AlGaP (Al fraction 0.5625)/AlP interface on a (110) Ge substrate; ML-HSE06 with spin–orbit coupling (remark: this method failed a lab check); Ev(Al0.5625Ga0.4375P) - Ev(AlP) 0.3 eV
In0.0625Al0.625Ga0.3125Sb/AlGaP (Al fraction 0.8125) interface on a (001) GaP substrate; ML-HSE06 with spin–orbit coupling (remark: this method failed a lab check); Ev(In0.0625Al0.625Ga0.3125Sb) - Ev(Al0.8125Ga0.1875P) 2.0 eV
In0.1875Al0.375Ga0.4375As/In0.625Al0.375Sb0.125P0.875 on In0.25Ga0.75As(001); ML-HSE06 with spin–orbit coupling (remark: this method failed a lab check); Ev(In0.1875Al0.375Ga0.4375As) - Ev(In0.625Al0.375Sb0.125P0.875) 0.2 eV
Al0.1875Ga0.8125As0.5P0.5/InAlP (In fraction 0.3125) interface on a (001) GaAs substrate; ML-HSE06 with spin–orbit coupling (remark: this method failed a lab check); Ev(Al0.1875Ga0.8125As0.5P0.5) - Ev(In0.3125Al0.6875P) 0.6 eV
AlGaSb (Al fraction 0.1875)/InAs interface on a (001) InP substrate; ML-HSE06 with spin–orbit coupling (remark: this method failed a lab check); Ev(Al0.1875Ga0.8125Sb) - Ev(InAs) 0.6 eV
GaPSb (Sb fraction 0.625)/InAlAs (In fraction 0.4375) interface on a (001) InP substrate; ML-HSE06 with spin–orbit coupling (remark: this method failed a lab check); Ev(GaP0.375Sb0.625) - Ev(In0.4375Al0.5625As) 0.7 eV
In0.5Al0.5As/ZnSe0.875Te0.125 on GaAs(001); ML-HSE06 with spin–orbit coupling (remark: this method failed a lab check); Ev(In0.5Al0.5As) - Ev(ZnSe0.875Te0.125) 0.6 eV
In0.1875Ga0.8125As0.375P0.625/GaAsSb (Sb fraction 0.125) interface on a (001) In0.375Al0.625As substrate; ML-HSE06 with spin–orbit coupling (remark: this method failed a lab check); Ev(In0.1875Ga0.8125As0.375P0.625) - Ev(GaAs0.875Sb0.125) -0.3 eV
In0.25Ga0.75As0.6875Sb0.3125/Al0.25Ga0.75As0.4375P0.5625 on InP(001); ML-HSE06 with spin–orbit coupling (remark: this method failed a lab check); Ev(In0.25Ga0.75As0.6875Sb0.3125) - Ev(Al0.25Ga0.75As0.4375P0.5625) 0.4 eV
In0.1875Al0.625Ga0.1875As/MgSTe (Te fraction 0.125) interface on a (001) In0.75Ga0.25P substrate; ML-HSE06 with spin–orbit coupling (remark: this method failed a lab check); Ev(In0.1875Al0.625Ga0.1875As) - Ev(MgS0.875Te0.125) 1.4 eV
Si/In0.0625Ga0.9375P0.6875Sb0.3125 on Si0.75Ge0.25(001); ML-HSE06 with spin–orbit coupling (remark: this method failed a lab check); Ev(Si) - Ev(In0.0625Ga0.9375P0.6875Sb0.3125) -0.6 eV
In0.3125Al0.25Ga0.4375As/Zn0.8125Mg0.1875S0.25Se0.75 interface on a (001) In0.5Al0.5As substrate; ML-HSE06 with spin–orbit coupling (remark: this method failed a lab check); Ev(In0.3125Al0.25Ga0.4375As) - Ev(Zn0.8125Mg0.1875S0.25Se0.75) 0.9 eV
Al0.5Ga0.5N/In0.25Al0.125Ga0.625N on ZnO(0001); ML-HSE06 with spin–orbit coupling (remark: this method failed a lab check); Ev(Al0.5Ga0.5N) - Ev(In0.25Al0.125Ga0.625N) -0.4 eV
AlGaSb (Al fraction 0.9375)/In0.3125Ga0.6875As0.1875Sb0.8125 interface on a (110) Al0.875Ga0.125Sb substrate; ML-HSE06 with spin–orbit coupling (remark: this method failed a lab check); Ev(Al0.9375Ga0.0625Sb) - Ev(In0.3125Ga0.6875As0.1875Sb0.8125) -0.4 eV
InGaAs (In fraction 0.5)/In0.0625Al0.25Ga0.6875As0.4375Sb0.5625 interface on a (001) InP substrate; ML-HSE06 with spin–orbit coupling (remark: this method failed a lab check); Ev(In0.5Ga0.5As) - Ev(In0.0625Al0.25Ga0.6875As0.4375Sb0.5625) -0.4 eV
HgCdS (Hg fraction 0.0625)/Al0.625Ga0.375P0.5Sb0.5 interface on a (001) AlP substrate; ML-HSE06 with spin–orbit coupling (remark: this method failed a lab check); Ev(Hg0.0625Cd0.9375S) - Ev(Al0.625Ga0.375P0.5Sb0.5) -1.6 eV
ZnS0.375Se0.25Te0.375/SiGe (Ge fraction 0.875) interface on a (110) Si0.75Ge0.25 substrate; ML-HSE06 with spin–orbit coupling (remark: this method failed a lab check); Ev(ZnS0.375Se0.25Te0.375) - Ev(Si0.125Ge0.875) -1.0 eV
InAlAs (In fraction 0.1875)/HgMgS (Hg fraction 0.0625) interface on a (110) Ge substrate; ML-HSE06 with spin–orbit coupling (remark: this method failed a lab check); Ev(In0.1875Al0.8125As) - Ev(Hg0.0625Mg0.9375S) 2.1 eV
In0.6875Ga0.3125As0.25P0.75/In0.5625Ga0.4375As0.375Sb0.625 interface on a (001) GaSb substrate; ML-HSE06 with spin–orbit coupling (remark: this method failed a lab check); Ev(In0.6875Ga0.3125As0.25P0.75) - Ev(In0.5625Ga0.4375As0.375Sb0.625) -0.5 eV
Si0.0625Ge0.9375/In0.1875Ga0.8125P on GaAs(110); ML-HSE06 with spin–orbit coupling (remark: this method failed a lab check); Ev(Si0.0625Ge0.9375) - Ev(In0.1875Ga0.8125P) 0.9 eV
InP/Si0.4375Ge0.53125Sn0.03125 interface on a (001) InP substrate; ML-HSE06 with spin–orbit coupling (remark: this method failed a lab check); Ev(InP) - Ev(Si0.4375Ge0.53125Sn0.03125) -0.8 eV
In0.3125Ga0.6875As0.6875P0.3125/HgZnSe (Hg fraction 0.125) interface on a (001) Zn0.375Mg0.625S substrate; ML-HSE06 with spin–orbit coupling (remark: this method failed a lab check); Ev(In0.3125Ga0.6875As0.6875P0.3125) - Ev(Hg0.125Zn0.875Se) 0.7 eV
CdSSe (Se fraction 0.1875)/CdSSe (Se fraction 0.5625) interface on a (110) InP substrate; ML-HSE06 with spin–orbit coupling (remark: this method failed a lab check); Ev(CdS0.8125Se0.1875) - Ev(CdS0.4375Se0.5625) -0.3 eV
InGaP (In fraction 0.9375)/CdS interface on a (001) InP substrate; ML-HSE06 with spin–orbit coupling (remark: this method failed a lab check); Ev(In0.9375Ga0.0625P) - Ev(CdS) 0.9 eV
Ge/Al0.6875Ga0.3125As on Si(001); ML-HSE06 with spin–orbit coupling (remark: this method failed a lab check); Ev(Ge) - Ev(Al0.6875Ga0.3125As) 1.0 eV
In0.125Al0.25Ga0.625P/AlP interface on a (001) GaAs substrate; ML-HSE06 with spin–orbit coupling (remark: this method failed a lab check); Ev(In0.125Al0.25Ga0.625P) - Ev(AlP) 0.4 eV
Si0.84375Ge0.125Sn0.03125/ZnSe interface on a (001) Si0.125Ge0.875 substrate; ML-HSE06 with spin–orbit coupling (remark: this method failed a lab check); Ev(Si0.84375Ge0.125Sn0.03125) - Ev(ZnSe) 0.9 eV
InAlAs (In fraction 0.75)/Al0.125Ga0.875As0.5625Sb0.4375 interface on a (110) Ge substrate; ML-HSE06 with spin–orbit coupling (remark: this method failed a lab check); Ev(In0.75Al0.25As) - Ev(Al0.125Ga0.875As0.5625Sb0.4375) -0.4 eV
AlGaN (Al fraction 0.625)/In0.125Al0.5625Ga0.3125N interface on a (0001) Al0.75Ga0.25N substrate; ML-HSE06 with spin–orbit coupling (remark: this method failed a lab check); Ev(Al0.625Ga0.375N) - Ev(In0.125Al0.5625Ga0.3125N) -0.3 eV
AlAsP (P fraction 0.125)/AlGaAs (Al fraction 0.3125) interface on a (110) In0.25Ga0.75As substrate; ML-HSE06 with spin–orbit coupling (remark: this method failed a lab check); Ev(AlAs0.875P0.125) - Ev(Al0.3125Ga0.6875As) -0.4 eV
Ge/InAlAs (In fraction 0.6875) interface on a (001) In0.375Al0.625As substrate; ML-HSE06 with spin–orbit coupling (remark: this method failed a lab check); Ev(Ge) - Ev(In0.6875Al0.3125As) 0.7 eV
AlAsP (P fraction 0.5)/In0.625Ga0.375As0.8125P0.1875 interface on a (110) Ge substrate; ML-HSE06 with spin–orbit coupling (remark: this method failed a lab check); Ev(AlAs0.5P0.5) - Ev(In0.625Ga0.375As0.8125P0.1875) -0.9 eV